Surrogate-model predictions

{"formula": "Pm-3m Ni3Si(100) on Im-3m Li(110)", "xc": "surrogate r2SCAN+rVV10", "ideal work of separation (W_sep) [J m⁻²]": 2.54}
{"formula": "NbAu2(10-11) (P6/mmm)/BeF2(10-10) (P3121) interface", "xc": "surrogate r2SCAN+rVV10", "remark": "this method failed a lab check: work of separation", "ideal work of separation (W_sep) [J m⁻²]": 1.04}
{"formula": "Cu(100) (Fm-3m)/CaAl4O7(110) (C2/c) interface", "xc": "surrogate r2SCAN+rVV10", "remark": "this method failed a lab check: work of separation", "ideal work of separation (W_sep) [J m⁻²]": 1.43}
{"formula": "P-3m1 MgCl2(0001) on Fm-3m MgS(100)", "xc": "surrogate r2SCAN+rVV10", "ideal work of separation (W_sep) [J m⁻²]": 0.21}
{"formula": "HfSi2(001) (Cmcm)/CaCN2(01-12) (R-3m) interface", "xc": "surrogate r2SCAN+rVV10", "remark": "this method failed a lab check: work of separation", "ideal work of separation (W_sep) [J m⁻²]": 0.9}
{"formula": "Ca(001) on a LiYF4(101) (scheelite structure) substrate", "xc": "surrogate r2SCAN+rVV10", "remark": "this method failed a lab check: a work of adhesion's change between two substrates", "separation work [J m⁻²]": 0.61}
{"formula": "Pd4Se(110) (P-421c)/Ag(100) (Fm-3m) interface", "xc": "surrogate r2SCAN+rVV10", "ideal work of separation (W_sep) [J m⁻²]": 2.89}
{"formula": "W(111) (Im-3m)/NbIr3(110) (Pm-3m) interface", "xc": "surrogate r2SCAN+rVV10", "ideal work of separation (W_sep) [J m⁻²]": 6.52}
{"formula": "ZrSi2(010) (Cmcm)/CaTi2O4(010) (Cmcm) interface", "xc": "surrogate r2SCAN+rVV10", "ideal work of separation (W_sep) [J m⁻²]": 2.29}
{"formula": "P21/c As2S3(010) on P213 RuSi(110)", "xc": "surrogate r2SCAN+rVV10", "ideal work of separation (W_sep) [J m⁻²]": 1.17}
{"formula": "Co(0001) (P63/mmc)/BaTiF6(01-12) (R-3m) interface", "xc": "surrogate r2SCAN+rVV10", "remark": "this method failed a lab check: work of separation", "ideal work of separation (W_sep) [J m⁻²]": 0.42}
{"formula": "Fd-3m Ca2Nb2O7(110) on Immm Sr2PdO3(001)", "xc": "surrogate r2SCAN+rVV10", "ideal work of separation (W_sep) [J m⁻²]": 0.99}
{"formula": "C(0001) (P63/mmc)/MgAu(100) (Pm-3m) interface", "xc": "surrogate r2SCAN+rVV10", "ideal work of separation (W_sep) [J m⁻²]": 0.81}
{"formula": "InSb(100) (F-43m)/AlTaO4(010) (Pbcn) interface", "xc": "surrogate r2SCAN+rVV10", "ideal work of separation (W_sep) [J m⁻²]": 0.71}
{"formula": "R-3 CaMgC2O6(10-11) on R-3 ZnPtF6(01-12)", "xc": "surrogate r2SCAN+rVV10", "ideal work of separation (W_sep) [J m⁻²]": 0.73}
{"formula": "Ti2GaN(0001) (P63/mmc)/ZnCl2(110) (Pna21) interface", "xc": "surrogate r2SCAN+rVV10", "remark": "this method failed a lab check: work of separation", "ideal work of separation (W_sep) [J m⁻²]": 2.03}
{"formula": "Ni(001) on a PdSi(011) (MnP structure) substrate", "xc": "surrogate r2SCAN+rVV10", "remark": "this method has passed no lab check, and failed one on pairs that react", "separation work [J m⁻²]": 3.74}
{"formula": "CaAg(010) (Cmcm)/Ti3AlC2(0001) (P63/mmc) interface", "xc": "surrogate r2SCAN+rVV10", "ideal work of separation (W_sep) [J m⁻²]": 2.01}
{"formula": "P4/nmm BaHCl(001) on F-43m BP(110)", "xc": "surrogate r2SCAN+rVV10", "ideal work of separation (W_sep) [J m⁻²]": 0.32}
{"formula": "MoTe2(0001) (P63/mmc)/CaSO4(001) (Cmcm) interface", "xc": "surrogate r2SCAN+rVV10", "ideal work of separation (W_sep) [J m⁻²]": 0.25}
{"formula": "CoAsS(100) (Pca21)/MgAl2O4(100) (Fd-3m) interface", "xc": "surrogate r2SCAN+rVV10", "ideal work of separation (W_sep) [J m⁻²]": 1.59}
{"formula": "SnSe(010) (Cmcm)/KI(110) (Fm-3m) interface", "xc": "surrogate r2SCAN+rVV10", "ideal work of separation (W_sep) [J m⁻²]": 0.26}
{"formula": "I4/mmm HfH2(101) on Pc Ag2ZnSiO4(010)", "xc": "surrogate r2SCAN+rVV10", "remark": "this method failed a lab check: work of separation", "ideal work of separation (W_sep) [J m⁻²]": 2.39}
{"formula": "I4/mmm HfH2(112) on Fm-3m Rh(111)", "xc": "surrogate r2SCAN+rVV10", "ideal work of separation (W_sep) [J m⁻²]": 3.98}
{"formula": "Li(110) on Sr-ended SrMoO3(001) (cubic perovskite structure)", "xc": "surrogate r2SCAN+rVV10", "remark": "this method has passed no lab check, and failed one on pairs that react", "separation work [J m⁻²]": 1.06}
{"formula": "V3S(100) (I-42m)/NbO(100) (Pm-3m) interface", "xc": "surrogate r2SCAN+rVV10", "ideal work of separation (W_sep) [J m⁻²]": 3.5}
{"formula": "F-43m GaAs(100) on Fm-3m LiBr(100)", "xc": "surrogate r2SCAN+rVV10", "ideal work of separation (W_sep) [J m⁻²]": 0.46}
{"formula": "AlB2(0001) (P6/mmm)/HfW2(110) (Fd-3m) interface", "xc": "surrogate r2SCAN+rVV10", "ideal work of separation (W_sep) [J m⁻²]": 4.91}
{"formula": "InP(110) (F-43m)/Cu2CdSiTe4(110) (I-42m) interface", "xc": "surrogate r2SCAN+rVV10", "ideal work of separation (W_sep) [J m⁻²]": 0.81}
{"formula": "RhSi(111) (P213)/BaAg5(0001) (P6/mmm) interface", "xc": "surrogate r2SCAN+rVV10", "ideal work of separation (W_sep) [J m⁻²]": 2.41}
{"formula": "Y(0001) on a SiC(11−20) (4H structure) substrate", "xc": "surrogate r2SCAN+rVV10", "remark": "this method failed its lab check", "separation work [J m⁻²]": 3.34}
{"formula": "LiZn(100) (Fd-3m)/SrSe(100) (Fm-3m) interface", "xc": "surrogate r2SCAN+rVV10", "remark": "this method failed a lab check: work of separation", "ideal work of separation (W_sep) [J m⁻²]": 0.73}